Estimates, from a fitted model

# ML-estimated energy gap [eV]; ML-estimated heat of formation [eV/atom]
SrMn₁.₆Mg₀.₄As₂, 0.95, -0.86
RbPbCl3, 3.19, -1.63
H₃AuSeCl₁₀, 2.33, -0.43
Na3Bi0.97Ga0.03, 0.23, -0.45
Ca3Lu3(Zn3O7)2, 3.85, -2.76
Zn₀.₉Mn₀.₁Se, 2.76, -0.85
CuGa0.55In0.45S2, 1.92, -0.68
Sr2.4Ca0.6V2O8, 3.51, -3.05
Sr₀.₅Ba₀.₅SnS₂, 2.15, -1.43
In3Tl2CuSe6, 1.34, -0.54
antimony oxybromide, 2.99, -1.13
Ag8Si0.02Sn0.98Se6, 0.82, -0.21
Ca₃S₂(ClO₂)₂, 4.70, -2.42
GaBr₅, 2.89, -0.73
Co0.37Ni0.63GeO3, 3.30, -1.70
Zr₀.₉₂Ti₀.₀₈S₃, 1.85, -1.57
Be(ScS₂)₂, 2.47, -1.90
SiAs1.8Se0.2, 1.26, -0.20
CdGaInTe4, 1.50, -0.45
Zn0.4Mg0.6Fe2O4, 1.92, -1.98
Ti0.95Ta0.05S2, 0.71, -1.44
Zr₀.₈Hf₀.₂O₂, 5.15, -3.83
tetragonal Cd₁₂Ge₁₇B₈Se₅₈ (#81), 2.14, -0.41
Tl6S0.05Se0.95I4, 1.88, -0.56